Estimates for ideal, clean interfaces

At the ML-estimated r²SCAN+rVV10 level, PrMg(100) (Pm-3m)/SmSI(0001) (R-3m) (remark: this method failed a lab check: work of separation) shows a work of separation of 0.78 J/m².